Machine-learning estimates:

We ran ML-r2SCAN meta-GGA on Hf6RhSe3O5 (Cmcm) and found that its states at the Fermi level is 0.24 per eV per atom. We ran ML-r2SCAN meta-GGA on trigonal Hf4In2CS (P-3m1) and found that its hydrostatic bulk modulus is 123 GPa.